The ML-estimated thermal conductivity of Ta$_{2}$PtS$_{6}$ is of order 14.5 W/mK.

The ML-estimated thermal conductivity of Sc$_{1.04}$Yb$_{0.96}$Si$_{2}$O$_{7}$ is of order 4.78 W/mK.

The ML-estimated thermal conductivity of NiZnBi is of order 68 W/mK.

The ML-estimated thermal conductivity of Li$_{0.62}$Ag$_{0.38}$GaSe$_{2}$ (Pna2$_{1}$, no. 33) is of order 1.24 W/mK.

The ML-estimated thermal conductivity of Sb3Sn2Sc6 is of order 8.6 W/mK.

The ML-estimated thermal conductivity of Cr$_{0.2}$Mn$_{0.8}$S is of order 2.43 W/mK.

The ML-estimated thermal conductivity of Fe$_{2}$Ge$_{4}$Ba$_{3}$O$_{14}$ is of order 2.29 W/mK.

The ML-estimated thermal conductivity of NiZnSiO$_{4}$ is of order 2.86 W/mK.

The ML-estimated thermal conductivity of SrS$_{2}$O$_{7}$ is of order 2.34 W/mK.

The ML-estimated thermal conductivity of Al$_{0.95}$Tl$_{0.05}$N is of order 23.5 W/mK.

The ML-estimated thermal conductivity of CoCuSe$_{2}$ is of order 8.6 W/mK.

The ML-estimated thermal conductivity of Tm$_{2}$Pd$_{2}$O$_{7}$ is of order 5.5 W/mK.